According to an ML model of a dielectric-dependent hybrid with spin–orbit coupling, the PbHfₓGe₁₋ₓO₃ (x = 0.5)/CaSnO₃ heterojunction grown on KNbO₃(001) (remark: this method failed a lab check) has an electron barrier from the first layer into the second of 0.23 eV. At the ML model of a dielectric-dependent hybrid with spin–orbit coupling level, the β-Ga₂O₃/β-(InₓGa₁₋ₓ)₂O₃ (x = 0.75) heterojunction grown on β-Al₀.₅In₀.₅GaO₃(001) (remark: this method failed a lab check) shows an electron barrier from the first layer into the second of -0.76 eV. At the ML model of a dielectric-dependent hybrid with spin–orbit coupling level, the Ba₀.₅Pb₀.₅Hf₀.₂₅Sn₀.₇₅O₃/LaScO₃ heterojunction grown on BaZrO₃(001) (remark: this method failed a lab check) shows an electron barrier from the first layer into the second of 1.82 eV. According to an ML model of a dielectric-dependent hybrid with spin–orbit coupling, BiAl0.5Lu0.5O3/NaNbO3 on Ba0.5Pb0.5TiO3(001) (remark: this method failed a lab check) has an electron barrier from the first layer into the second of -0.72 eV.